a-ZrO₂ with a BeZn overlayer / ML-r²SCAN (remark: a learned potential made the glass) / work of adhesion W_ad for rigid separation 2.41 J m-2
a-Al₂O₃ with a crystalline MoOsN₂ overlayer / ML-r²SCAN (remark: a learned potential made the glass) / work of adhesion W_ad for rigid separation 1.62 J m-2
crystalline AgIr on amorphous HfO2 with 7 O/nm² between them / ML-r²SCAN (remark: a learned potential made the glass) / work of adhesion W_ad for rigid separation 2.33 J m-2
V3W on amorphous HfO2 / ML-r²SCAN (remark: a learned potential made the glass) / work of adhesion W_ad for rigid separation 3.48 J m-2
a-HfSiO₄ with a crystalline MnW overlayer / ML-r²SCAN (remark: a learned potential made the glass) / work of adhesion W_ad for rigid separation 2.07 J m-2
a-HfO₂ with a Ta₃Ba overlayer / ML-r²SCAN (remark: a learned potential made the glass) / work of adhesion W_ad for rigid separation 2.17 J m-2
Ta3Cu on amorphous SiO2 / ML-r²SCAN (remark: a learned potential made the glass) / work of adhesion W_ad for rigid separation 1.71 J m-2
a-HfO₂ with a largely disordered Ir₃Cr overlayer / ML-r²SCAN (remark: a learned potential made the glass) / work of adhesion W_ad for rigid separation 2.35 J m-2
a-HfO₂ with a Ca₃Ru overlayer, with 7 O/nm² at the interface / ML-r²SCAN (remark: a learned potential made the glass) / work of adhesion W_ad for rigid separation 2.97 J m-2
a-ZrO₂ with an IrSb overlayer / ML-r²SCAN (remark: a learned potential made the glass) / work of adhesion W_ad for rigid separation 0.15 J m-2
crystalline AgZr on amorphous SiO2 / ML-r²SCAN (remark: a learned potential made the glass) / work of adhesion W_ad for rigid separation 1.52 J m-2
a-ZrO₂ with a Tc₃Mn overlayer / ML-r²SCAN (remark: a learned potential made the glass) / work of adhesion W_ad for rigid separation 2.78 J m-2